Surrogate-model predictions

Within surrogate r2SCAN+rVV10, Pm-3m TbZn(110) on P4/mbm V3B2(110) is found to have a work of separation (WoS) of 3.57 J/m2.
Within surrogate r2SCAN+rVV10, a tetragonal Gd$_{2}$BiO$_{2}$(001)/cubic PtAl(100) junction is found to have a work of separation (WoS) of 2.49 J/m2.
an orthorhombic Rb$_{2}$S$_{3}$(010)/tetragonal CaHBr(001) junction was studied in surrogate r2SCAN+rVV10, where its work of separation (WoS) equals 0.21 J/m2.
Within surrogate r2SCAN+rVV10, a cubic ScPt(111)/cubic SrHg(100) junction is found to have a work of separation (WoS) of 2.22 J/m2.
a cubic FeRh(111)/hexagonal CdSe(10-10) junction was studied in surrogate r2SCAN+rVV10 (remark: this method failed a lab check: work of separation), where its work of separation (WoS) equals 1.66 J/m2.
Within surrogate r2SCAN+rVV10, a W(111) (Im-3m)/cubic Co(110) junction is found to have a work of separation (WoS) of 5.15 J/m2.
P-3m1 HfS2(0001) on P-3m1 Ac2O3(01-11) was studied in surrogate r2SCAN+rVV10, where its work of separation (WoS) equals 0.99 J/m2.
Within surrogate r2SCAN+rVV10, P63/mmc Lu(0001) on F-43m AlSb(110) (remark: this method failed a lab check: work of separation) is found to have a work of separation (WoS) of 2.1 J/m2.